ML-r²SCAN predicts that the (10-11) surface of Hf8TiNb7As8 (P3m1) has an electron work function of 3.70 eV.